Surrogate-model predictions

AlB2-type ThNi2(0001) on hexagonal carbon(0001)
functional: surrogate r2SCAN+rVV10
work of separation: 0.98 J/m²

Re-ended rhenium diboride (0001)–vanadium(110) interface
functional: surrogate r2SCAN+rVV10
remark: this method has passed no lab check, and failed one on pairs that react
work of separation: 6.05 J/m²

orthorhombic Zr2Se(010) on trigonal magnesium chloride (0001)
functional: surrogate r2SCAN+rVV10
remark: this method failed a lab check: work of separation
work of separation: 0.46 J/m²

body-centered cubic potassium(111) on hexagonal Ti2AlC(0001)
functional: surrogate r2SCAN+rVV10
work of separation: 0.92 J/m²

D8m pentatungsten trisilicide (110) on body-centered cubic niobium(110)
functional: surrogate r2SCAN+rVV10
work of separation: 4.73 J/m²

Pm-3m KMgH3(110) on P42/mnm ZnF2(100)
functional: surrogate r2SCAN+rVV10
work of separation: 1.75 J/m²

tetragonal strontium orthotitanate (110) on tetragonal silver tetrafluoroaurate (101)
functional: surrogate r2SCAN+rVV10
work of separation: 0.99 J/m²

C2/m CoGe(001) on Aem2 Ta3S2(010)
functional: surrogate r2SCAN+rVV10
work of separation: 1.4 J/m²

Pm-3m MgAu(110) on Fm-3m SrF2(110)
functional: surrogate r2SCAN+rVV10
remark: this method failed a lab check: work of separation
work of separation: 0.6 J/m²

titanium disilicide (010) [Fddd] on rhombohedral aluminum fluoride (10-11)
functional: surrogate r2SCAN+rVV10
remark: this method failed a lab check: work of separation
work of separation: 0.87 J/m²

trigonal Ni2In3(0001) on scheelite-type calcium tungstate (112)
functional: surrogate r2SCAN+rVV10
remark: this method failed a lab check: work of separation
work of separation: 0.61 J/m²

tetragonal PZT 50/50 (100) [perovskite (110)] on orthorhombic AlInN2(100) [wurtzite (11-20)]
functional: surrogate r2SCAN+rVV10
work of separation: 2.38 J/m²

orthorhombic Ti9Se2(100) on hexagonal cadmium selenide (11-20)
functional: surrogate r2SCAN+rVV10
remark: this method failed a lab check: work of separation
work of separation: 2.4 J/m²

cubic LuRh2(100) on cubic TiIr3(110)
functional: surrogate r2SCAN+rVV10
work of separation: 4.64 J/m²

body-centered cubic sodium(111) on indium monoselenide (0001) [P-6m2]
functional: surrogate r2SCAN+rVV10
remark: this method failed a lab check: work of separation
work of separation: 0.58 J/m²

P63/mmc PdTe(10-10) on P63/mmc Nb2GaC(0001)
functional: surrogate r2SCAN+rVV10
work of separation: 3.27 J/m²

cubic ZrIr3(111) on cubic ScPt3(100)
functional: surrogate r2SCAN+rVV10
work of separation: 4.27 J/m²

hexagonal Ti2GaC(0001) on cubic lithium telluride (111)
functional: surrogate r2SCAN+rVV10
remark: this method failed a lab check: work of separation
work of separation: 1.29 J/m²

CrB-type tantalum monoboride (010) on cubic nickel monoaluminide (110)
functional: surrogate r2SCAN+rVV10
work of separation: 4.34 J/m²

tetragonal tin(110) on cubic yttrium phosphide (100)
functional: surrogate r2SCAN+rVV10
work of separation: 0.83 J/m²

Ta-ended tungsten carbide-structured tantalum nitride (0001)–cerium(111) interface
functional: surrogate r2SCAN+rVV10
remark: this method has passed no lab check, and failed one on pairs that react
work of separation: 3.64 J/m²

orthorhombic lanthanum yttrium oxide (100) on double perovskite tricalcium tungstate (001)
functional: surrogate r2SCAN+rVV10
work of separation: 1.44 J/m²

hexagonal Hf5Si3(10-10) on CsCl-type TbMg(100)
functional: surrogate r2SCAN+rVV10
work of separation: 2.89 J/m²

La(001) on Ti-ended Ti5Si3(0001) (Mn5Si3 structure)
functional: surrogate r2SCAN+rVV10
remark: this method has passed no lab check, and failed one on pairs that react
work of separation: 2.49 J/m²

rhombohedral calcium cyanamide (01-12) on scheelite-type SrZnF4(001)
functional: surrogate r2SCAN+rVV10
work of separation: 0.83 J/m²

cubic rhodium silicide (111) on monoclinic Pd5B2(100)
functional: surrogate r2SCAN+rVV10
work of separation: 3.3 J/m²

cubic zirconia(111) on orthorhombic potassium cuprate(III) (110)
functional: surrogate r2SCAN+rVV10
work of separation: 0.33 J/m²

CsCl-type ErMg(100) on triclinic HZO(001) [baddeleyite (001)]
functional: surrogate r2SCAN+rVV10
remark: this method failed a lab check: work of separation
work of separation: 3.08 J/m²

hexagonal Nb4AlC3(0001) on tetragonal barium trisulfide (100)
functional: surrogate r2SCAN+rVV10
remark: this method failed a lab check: work of separation
work of separation: 3.87 J/m²

monoclinic Pt3Si(11-1) on hexagonal niobium diboride (11-20)
functional: surrogate r2SCAN+rVV10
work of separation: 3.96 J/m²

cubic BaMoO3(111) on palmierite-type barium orthovanadate (0001)
functional: surrogate r2SCAN+rVV10
remark: this method failed a lab check: work of separation
work of separation: 2.42 J/m²

Im-3m Ra(110) on I41/amd Sn(110)
functional: surrogate r2SCAN+rVV10
work of separation: 1.55 J/m²